Estimated by a model fitted to DFT

estimated r2SCAN+rVV10 run on spinel MgIn2S4(100) on top of vacancy-ordered double perovskite Cs2ZrCl6(100) finished: work of separation = 0.2 J/m²
estimated r2SCAN+rVV10 run on RuB2(110)/Rh(001) interface (remark: this method has passed no lab check, and failed one on pairs that react) finished: work of separation = 5 J/m²
estimated r2SCAN+rVV10 run on cubic TaN(100) on top of orthorhombic Zr3AlN(010) finished: work of separation = 3.4 J/m²
estimated r2SCAN+rVV10 run on bcc W(110) on top of D0a TaNi3(100) finished: work of separation = 5.3 J/m²
estimated r2SCAN+rVV10 run on orthorhombic Nb3B4(001) on top of orthorhombic MoP2(021) finished: work of separation = 3.7 J/m²
estimated r2SCAN+rVV10 run on α-Ge3N4(10-10) on top of hexagonal Ba4Ta2O9(10-10) finished: work of separation = 1.1 J/m²
estimated r2SCAN+rVV10 run on β-Mo2N(101) on top of sodalite-type Ca4Al6O13(100) (remark: this method failed a lab check: work of separation) finished: work of separation = 1.2 J/m²
estimated r2SCAN+rVV10 run on oP10-CrB4(001) on top of L12 NbIr3(111) finished: work of separation = 4.8 J/m²
estimated r2SCAN+rVV10 run on hexagonal NiSb(10-10) on top of trigonal GeO2(10-10) (remark: this method failed a lab check: work of separation) finished: work of separation = 1.3 J/m²
estimated r2SCAN+rVV10 run on MoO2(100)/Au(111) interface (remark: this method has passed no lab check, and failed one on pairs that react) finished: work of separation = 1.1 J/m²
estimated r2SCAN+rVV10 run on tetragonal FePt(101) on top of cubic Li2Se(111) (remark: this method failed a lab check: work of separation) finished: work of separation = 0.8 J/m²
estimated r2SCAN+rVV10 run on fcc Pd(110) on top of tetragonal SnF4(001) (remark: this method failed a lab check: work of separation) finished: work of separation = 0.5 J/m²
estimated r2SCAN+rVV10 run on hexagonal Tb(0001) on top of hexagonal Ti5Si3(0001) finished: work of separation = 2.9 J/m²
estimated r2SCAN+rVV10 run on rock-salt KI(100) on top of rhombohedral Sb2Te2Se(0001) finished: work of separation = 0.2 J/m²
estimated r2SCAN+rVV10 run on tetragonal Ni2B(110) on top of β-Ta2N(11-2-1) finished: work of separation = 4.3 J/m²
estimated r2SCAN+rVV10 run on R-3m Bi(0001) on P-3m1 Rb2PtC2(11-20) (remark: this method failed a lab check: work of separation) finished: work of separation = 0.6 J/m²